Estimates, from a fitted model

For each compound: ML-estimated elastic constant C13 [GPa]; ML-estimated linear thermal expansivity [10⁻⁶/K]
YCo2CB2 is 130 8.1
LuSbO4 is 117 7.1
MgTl2 is 31.6 30.0
Ru0.86Cu0.14O2 is 190 6.7
MgPt2 is 116 10.8
Mn3.5Ge0.5 is 33.3 16.8